# Properties predicted by machine learning for known or invented materials (not calculations)

[ML-r2SCAN+rVV10] tetragonal ThNAt [P4/nmm, No. 129]: predicted energy band gap = 2.84 eV
[ML-r²SCAN] tetragonal YMgAlGe₂ [I4̄m2, No. 119]: G = 33.9 GPa